A fitted model's guesses for real and hypothetical materials (not calculations)

Crystal	Functional	Remark	Valence band offset Ev(β-AlGaO3) − Ev(β-Ga2O3) [eV]
junction between β-AlGaO3 and β-Ga2O3 grown on β-Al0.25Ga1.75O3(−201)	an ML model of a dielectric-dependent hybrid + SOC	this method failed a lab check	-0.18